# Values estimated by a neural network for known or invented materials (not simulated directly)

ML-r²SCAN+rVV10 run on amorphous 24B2O3·35.6TiO2·27.4WO3·13Al2O3 (remark: a learned potential made the glass) finished: avg. CN of cations = 4.3
ML-r²SCAN+U shifted to the HSE06 gap run on barium zirconium vanadium oxide Ba2ZrVO6 in I4/mmm, No. 139 finished: refractive index n (λ → ∞) = 2.2